ML-r2SCAN+rVV10 with HSE06 band edges predicts that a rhombohedral RbTbS2 (0001)/tetragonal SnO2 (110) junction, fit 2 (remark: 4f levels left out) has a valence offset (film less substrate) of 3.10 eV. ML-r2SCAN+rVV10 with HSE06 band edges gives an orthorhombic AlTaO4 (010)/cubic AlAs (100) junction a valence offset (film less substrate) of -3.79 eV. ML-r2SCAN+rVV10 with HSE06 band edges predicts that a cubic SiC2N4 (110)/tetragonal InGaAs2 (100) [zincblende (110)] junction has a valence offset (film less substrate) of -2.22 eV. ML-r2SCAN+rVV10 with HSE06 band edges predicts that P31c Ge3N4(10-10) on P3121 BeF2(10-11) has a valence offset (film less substrate) of 4.77 eV.